Estimates, from a fitted model

# ML-estimated fundamental gap [eV]; ML-estimated bulk modulus [GPa]; ML-estimated atomic volume Ω [Å³]; ML-estimated Debye temperature [K]; ML-estimated thermal conductivity k [W/(m K)]
AlMnAsO | 1.38 77 15.62 342 6.2
SnCl0.05I1.95 | 2.49 17.9 38.0 116 0.59
Sr1.66La0.34FeSbO6 | 2.19 158 12.85 481 3.28
Cu3NbS3.57Se0.43 | 2.47 44.6 20.4 289 2.91
RbTiNb0.03Sb0.97O5 | 3.22 98 14.77 424 1.97
Al0.9In0.1Se | 2.36 31.5 24.8 230 3.82
K3Sb2Cl9 | 2.87 15.2 30.7 180 0.56
AlTlS2 | 2.74 33.2 24.1 200 1.05